# Surrogate-model predictions for real and hypothetical materials

RuSb2(010)/Ge(100) | ML-r2SCAN+rVV10 (remark: this method failed a lab check) | work of separation: 1.46 J/m²
K2LiIrF6 (Fm-3m), neutral K vacancy (V(K)), K-rich chemical potentials | ML-r2SCAN | formation energy: 3.91 eV
Zr2Pt2AlSb (I-42d) | ML-r2SCAN | electron effective mass: 0.91 m_e
amorphous Ge14Sb14Te53Se19 | an ML model of a learned potential | density: 5.31 g/cm³